Values estimated by a neural network for possibly hypothetical materials:

| crystal | space group | theory | remark | result |
|---|---|---|---|---|
| non-crystalline (SiO2)0.551(Ta2O5)0.268(Y2O3)0.181 | - | ML-r²SCAN | a learned potential made the glass | energy of formation -3.14 eV atom⁻¹ |
| MnZn2SbO6 | P-1 | ML-r2SCAN+U | - | predicted electronic band gap 1.52 eV |
| C7H4OCl2 | P21 | ML-r2SCAN+rVV10 | - | predicted electronic band gap 3.06 eV |
| (1 2 3)-oriented Sc2Nb3Si2NiSb surface | Immm | ML-r2SCAN+rVV10 | - | electron work function 4.09 eV |